Ba3P3N7 (space group No. 13) was studied in ML-r2SCAN meta-GGA (remark: without LO-TO splitting), where its highest-frequency Γ mode without LO–TO splitting equals 1110 cm⁻¹.
Ba3Ca9Ta8N8O20 (space group No. 14) was studied in ML-r2SCANh (remark: without LO-TO splitting), where its highest-frequency Γ mode without LO–TO splitting equals 944 cm⁻¹.
FeMnO3 (space group No. 88) was studied in ML-r2SCAN+U (remark: without LO-TO splitting), where its highest-frequency Γ mode without LO–TO splitting equals 692 cm⁻¹.
RbH2AsO4 (space group No. 6) was studied in ML-r2SCAN meta-GGA (remark: without LO-TO splitting), where its highest-frequency Γ mode without LO–TO splitting equals 3100 cm⁻¹.
Within ML-r2SCAN meta-GGA, Bi12SnTe20 (space group No. 197) (remark: without LO-TO splitting) is found to have a highest-frequency Γ mode without LO–TO splitting of 161 cm⁻¹.
Ca6HfO8 (space group Fm-3m) was studied in ML-r2SCAN meta-GGA (remark: without LO-TO splitting), where its highest-frequency Γ mode without LO–TO splitting equals 590 cm⁻¹.
Within ML-r2SCAN+U, HfWO4 (space group No. 44) (remark: without LO-TO splitting) is found to have a highest-frequency Γ mode without LO–TO splitting of 778 cm⁻¹.
Within ML-PBE0, AcZrTaO6 (space group No. 33) (remark: without LO-TO splitting) is found to have a highest-frequency Γ mode without LO–TO splitting of 848 cm⁻¹.